We used a machine-learned model to estimate what the named method would give for every value below; these are not calculations or measurements. Some random noise has been added.

The estimated HSE06 functional places the binding energy (positive if they attract) (between neutral defects) for a defect pair of a vanadium interstitial and a niobium interstitial in zinc-blende SiGe (ordered alloy) at about 0.29 eV.
For the capture energy (drop in energy on adding one neutral interstitial to the neutral cluster) of vanadium at an interstitial site bound to a vacant site bordered by two Zn in substitutional positions in diamond-cubic Ge (Fd-3m), estimated HSE06 yields about 2.0 eV.
In the estimated HSE06 description of scandium at an interstitial site bound to a vacancy with three In on neighbouring lattice sites in diamond cubic Si (Fd-3m), the interstitial trapping energy (energy before capture minus energy after, neutral charge states throughout) is about 1.5 eV.
The estimated HSE06 prediction for the E$_{b}$ (> 0 is attractive) for neutral pair from neutral constituents of the Nb–Li complex (Nb$_\text{Ge}$–Li$_\text{i}$) in germanium is 0.6 eV.
At the estimated HSE06 level, the binding energy for neutral defects (positive = bound) for Cl on Ge's site next to interstitial Ti in diamond-cubic Ge (Fd-3m) is 2.16 eV.
